Approximate values: calculated results with some random noise added.

For the segregation energy E_seg from the In₀.₂₅Ga₀.₇₅N interior for In₀.₂₅Ga₀.₇₅N on GaN(0001) with F incorporated interstitially at the interface (2.85×10¹⁴ cm⁻²), the approximate r²SCAN value is 0.02 eV.
In approximate HSE, the association energy for neutral pair from neutral constituents (> 0 is attractive) associated with a defect pair of fluorine at an interstitial site and hydrogen at an interstitial site in low quartz (SiO₂) (remark: F_i can rearrange into a lower defect) is about 6.05 eV.
Question: For N substituting for Ge or Si at the Si₀.₇₅Ge₀.₂₅/Si(001) heterointerface (1.69×10¹⁴ cm⁻²) (remark: another sort of site lies lower; the alloy is an ordered stand-in; a nearly equal site gives another shift), what is the segregation energy E_seg from the Si₀.₇₅Ge₀.₂₅ interior in approximate HSE? Answer: about -0.01 eV.
Within the approximate r2SCAN (Ansatz, on a learned potential's structure, mesh ang: 24) approximation, the average segregation energy per defect for a Σ3(112) grain boundary in W with F in hole 1 and Si in hole 3 and S for its tight atom, in a 3-fold cell takes the value about -0.56 eV.
The approximate HSE association energy for neutral pair from neutral constituents (> 0 is attractive) for a defect pair of a substitutional arsenic dopant and hydrogen at an interstitial site in diamond (C) is about 2.57 eV.
We consider a Pm3̄m K₃AuO(110)/R3m GeTe(112̄0) junction, for which the approximate r2SCAN+rVV10 with HSE06 band edges valence band offset (film relative to the substrate) is -0.71 eV.
The table lists the approximate PBE0 (-1/-3) charge transition level above the VBM for a defect pair of barium incorporated on the hafnium sublattice and lanthanum incorporated on the hafnium sublattice in monoclinic HfO₂ (remark: the host may rearrange around Ba_Hf–La_Hf(-1)) as 2.1 eV.
Next is a defect pair of hydrogen at an interstitial site and hydrogen at an interstitial site in zinc-blende AlAs (F4̄3m), where approximate HSE puts the association energy for Fermi level in the middle of the gap (> 0 is attractive) at about 1.24 eV.
The value we adopt for the approximate HSE06 + spin-orbit coupling conduction band offset (second layer relative to the first layer) of the interface of In₀.₉₃₇₅Ga₀.₀₆₂₅As₀.₁₂₅P₀.₈₇₅ with InP, (001) orientation, at the in-plane lattice constant of InP is 0.1 eV.
Note on an I4̄2d CuAlTe₂(110)/Pm3̄m RbCaF₃(110) junction: valence band offset (film relative to the substrate) with approximate r2SCAN+rVV10 with HSE06 band edges is about 4.9 eV.
Based on approximate HSE, the association energy for neutral pair from neutral constituents (> 0 is attractive) for N on O's site next to a vacancy of O in α-quartz GeO2 (P3121) (remark: N_O–v_O(0) has rearranged away from the named sites) is estimated at 1.07 eV.
For a defect pair of zirconium incorporated on the lanthanum sublattice and hydrogen at an interstitial site in A-type La₂O₃, the metastable (-1/-2) charge transition level above the VBM at the approximate HSE level of theory is 5.18 eV.
Evaluating the E_seg,min for a solid solution of bromine in platinum at a temperature of 500 K with approximate r²SCAN gives about -1.6 eV.
